Learned estimates of DFT results for materials that may not exist.

Calculations on tetragonal FePt(101) deposited on monoclinic As2Te3(100) with ML-r2SCAN+rVV10 with HSE06 band edges (remark: this method failed a lab check) yield an electron barrier of 0.18 eV.
Calculations on monolayer HfS2 on Bi(01-12) with ML-r2SCAN+rVV10 with HSE06 band edges (remark: this method failed a lab check) yield an electron barrier of 0.26 eV.